Output of a DFT surrogate for materials that may not exist:

Task: estimate the ML-r²SCAN+rVV10 with HSE06 band edges result for La(111) bonded to BeAl2O4(100).
Answer: n-type Schottky barrier 3.86 eV

Task: estimate the ML-r²SCAN+rVV10 with HSE06 band edges result for the IrO2(110)–single-layer Sb2Te3 interface (remark: this method failed a lab check).
Answer: n-type Schottky barrier 0.07 eV

Task: estimate the ML-r²SCAN+rVV10 with HSE06 band edges result for ZrO2(100) (Pca21) on a Ta3N5(110) (Cmcm) substrate.
Answer: valence band offset ΔE_v (positive if lower in Ta3N5) -2.20 eV

Q: What does ML-r²SCAN+D4 give for the Bi3AsSe6(10-1) surface in P21/m?
A: The γ_surf is 0.23 J/m2.